Machine-learning estimates, not calculations

monoclinic HfO2, barium replacing a hafnium atom paired with substitutional nickel on the hafnium sublattice by estimated HSE06 (remark: shallow levels aren't counted) → transition level above valence band (-2/-3) 2.37 eV
4H-SiC (P63mc), Lu_C-O_i complex by estimated HSE06 → binding energy (positive if they attract) (Fermi level at mid-gap) 1.8 eV